A fitted model's guesses for materials that may not exist (not simulated directly)

crystal; space group; method; result
Al3Ga2Ag; C2/m; ML-DFT-r2SCAN; total DOS at the Fermi energy 0.344 per eV per atom
ZnNiFeRuO6; R3; ML-r2SCAN+U; density 6.10 g cm⁻³
AlBiTi4N2; P-6m2; ML-DFT-r2SCAN; imaginary part of the dielectric constant due to interband transitions at 0.5 eV 56
Al4Tc8Ho; I4/mmm; ML-DFT-r2SCAN; real part of the dielectric function at 633 nm -0.4